Estimates, from a fitted model

# ML-estimated band gap E_g [electron volts]; ML-estimated linear expansion coefficient [10⁻⁶/K]; ML-estimated melting point [K]; ML-estimated characteristic Debye temperature [K]; ML-estimated formation enthalpy [eV/atom]
Be2GeSiP4 | 1.8, 5.0, 1700, 589, -0.42
CsZr0.1W1.9O6 | 3.1, 11, 1400, 290, -2.3
ErGa3B4O12 | 6.1, 6.6, 1500, 592, -2.7
NaCd4Ga5Se12 | 2.3, 9, 1200, 201, -0.77
BaEu2O4 | 3.6, 11, 2200, 329, -3.3
CdAsS | 1.4, 10, 1200, 218, -0.42
Cs2SnI5.54Cl0.46 | 1.3, 40, 710, 100, -1.1
LaBr2.25I0.75 | 4.5, 25, 1000, 165, -2.2